{"compound": "Y (10-10)/1L-h-BN junction", "method": "ML-r2SCAN+rVV10 with HSE06 band edges", "remark": "this method failed a lab check", "electron injection barrier [eV]": 1.41}
{"compound": "monolayer Bi2Te3 on RuO2(110)", "method": "ML-r2SCAN+rVV10 with HSE06 band edges", "remark": "this method failed a lab check", "electron injection barrier [eV]": -0.15}